Surrogate-model predictions

With surrogate HSE06, we obtain for the (K<sub>i</sub>–Li<sub>Si</sub>) defect complex in α-quartz silicon dioxide (remark: shallow levels aren't counted) a charge-state transition level (+1/0) referenced to the VBM of 1.19 eV.
Calculations on Ga on Si's site next to N on C's site in 3C-SiC [F-43m] with surrogate HSE06 yield a pair binding energy for neutral defects (isolated defects minus complex) of 2.91 eV.
With estimated HSE06, we obtain for Fe migration by the vacancy mechanism in Si [Fd-3m] (diamond-cubic, on Si's site, paired with a vacancy of Si, charge +3) a migration barrier of 1.6 eV.
Calculations on the (Na<sub>i</sub>–Cl<sub>O</sub>) defect complex in monoclinic zirconium dioxide with ML-estimated HSE06 (remark: shallow levels aren't counted) yield a charge-state transition level (+1/0) referenced to the VBM of 4.74 eV.
With surrogate HSE06, we obtain for the (F<sub>i</sub>–Nb<sub>Hf</sub>) defect complex in m-hafnia (remark: shallow levels aren't counted) a charge-state transition level (+1/0) referenced to the VBM of 0.9 eV.
Calculations on Cr migration by the interstitial mechanism in Ga2O3 [C2/m] (β-phase, charge 0) with estimated HSE06 yield a migration barrier of 0.36 eV.
Calculations on the (H<sub>i</sub>–Zr<sub>Al</sub>) defect complex in θ-aluminum oxide with ML-estimated HSE06 yield a pair binding energy for neutral defects (isolated defects minus complex) of 3.72 eV.
Calculations on the (Be<sub>B</sub>–Ag<sub>B</sub>) defect complex in zinc-blende boron nitride with ML-HSE06 (remark: shallow levels aren't counted) yield a charge-state transition level (+1/0) under the CBM of 5.62 eV.